Learned estimates of DFT results for materials that may not exist:

When K2Cu3O6 (potassium copper oxide) (No. 12) is calculated with ML-r²SCAN, the estimated bandgap energy is 0.15 eV.

We ran ML-r²SCAN on Sr3TiMo5O20 (C2) and found that its estimated bandgap energy is 3.29 eV.

When KC4O3N2H4I (P21/c) is calculated with ML-r²SCAN, the estimated bandgap energy is 3.13 eV.

When Mg6Sc5Ti7Te24 (P-3m1) is calculated with ML-r²SCAN, the estimated bandgap energy is 0.00 eV.